Within ML-r²SCAN+U, MgHgNi2O4 (P-3m1) is found to have a predicted band gap of 1.17 eV.